ML estimates.

With ML-r2SCAN, we obtain for amorphous lanthanum silicon strontium oxide (Si/(La+Si+Sr) = 0.3, Sr/(La+Si+Sr) = 0.04) (remark: a learned potential made the glass) a static dielectric constant of 18.6.
Calculations on Sr5Ge3 on F-terminated diamond(001) with ML-r2SCAN yield an interface energy of -3.55 J/m².
With ML-r²SCAN+rVV10, we obtain for Ca28Cd15Sb2Te21As14 (space group P-3m1, trigonal) a shear modulus of 28.5 GPa.
With ML-r²SCAN+rVV10, we obtain for Ca3Cu2Br8 (space group C2/m, monoclinic) a formation energy of -1.67 eV per atom.